Approximate values from a learned model for known or invented materials (not simulated directly):

Task: estimate the ML-r2SCAN with hybrid band edges result for the Si–a-SiO0.8N0.8 interface (remark: a learned potential made the glass; this method failed a lab check).
Answer: electron barrier 2.35 eV

Q: What does ML-r2SCAN meta-GGA give for BiGaF6 (R-3) (remark: without LO-TO splitting)?
A: The highest zone-center phonon frequency is 572 cm-1.

Task: estimate the ML-r2SCAN meta-GGA result for an isolated Hf impurity in Re (rhenium) (P6_3/mmc).
Answer: heat of solution from its element 0.28 eV

Task: estimate the ML-r2SCAN meta-GGA result for Rb2KAl3F12 (R-3m).
Answer: electronic permittivity 1.94